Surrogate-model predictions

At the surrogate HSE06 level, Be on Si's site next to interstitial Ni in diamond cubic Si [Fd-3m] (remark: shallow levels aren't counted) shows a transition level above valence band (-1/-2) of 0.84 eV.
At the ML-estimated HSE06 level, the (Co<sub>i</sub>–Ca<sub>Hf</sub>) defect complex in monoclinic HfO<sub>2</sub> [P2<sub>1</sub>/c, monoclinic] (remark: shallow levels aren't counted) shows a transition level above valence band (+1/0) of 1.95 eV.